- C$_{7}$H$_{4}$BrNO$_{3}$ (P$\bar{1}$, No. 2): ML-r2SCAN+rVV10 bulk modulus 14.4 GPa
- Cs2Ba2(CO3)3 (I213): ML-DFT (r2SCAN) bulk modulus 38.7 GPa
- Sc$_{3}$S$_{4}$ (I$\bar{4}$3d, No. 220): ML-DFT (r2SCAN) bulk modulus 86 GPa
- Al$_{2}$V$_{3}$Ti$_{2}$ (C2/m, No. 12): ML-DFT (r2SCAN) bulk modulus 115 GPa
- Be$_{5}$Sc$_{2}$C$_{4}$ (P6$_{3}$/mmc, No. 194): ML-DFT (r2SCAN) bulk modulus 185 GPa
- NbAlMg$_{2}$N$_{4}$ (P2$_{1}$/c, No. 14): ML-r2SCAN+rVV10 bulk modulus 147 GPa
- Au$_{5}$Ga (C2/m, No. 12): ML-DFT (r2SCAN) bulk modulus 133 GPa
- PtCuFr$_{2}$Br$_{5}$ (P4/mmm, No. 123): ML-DFT (r2SCAN) bulk modulus 19.4 GPa